Neural-network predictions for possibly hypothetical materials:

Q: What does ML-r2SCAN give for a Hf3Sr5(111) slab (C2/m)?
A: The E_surf is 0.50 J m-2.

Q: What does ML-r²SCAN+D4 give for an ordered Cs2.5Li0.5As(10-10) slab (P63/mmc)?
A: The E_surf is 0.20 J m-2.

Task: estimate the ML-r2SCAN result for a HfPd(100) slab (P4/mmm).
Answer: E_surf 1.88 J m-2

Q: What does ML-r²SCAN+rVV10 give for a Sr2SnTe2S2(100) slab (P21/m)?
A: The E_surf is 0.40 J m-2.

Task: estimate the ML-r2SCAN result for a Mg2Sc3C4(10-1) slab (C2).
Answer: E_surf 1.20 J m-2

Q: What does ML-r2SCAN give for a Be16PbSi15As16P16(1-32) slab (P1)?
A: The E_surf is 1.09 J m-2.

Q: What does ML-r²SCAN+rVV10 give for a CsCa6InSb4I4Cl2(1-10) slab (P-1)?
A: The E_surf is 0.36 J m-2.

Q: What does ML-PBEsol give for a Sc3As(210) slab (Pnma)?
A: The E_surf is 1.40 J m-2.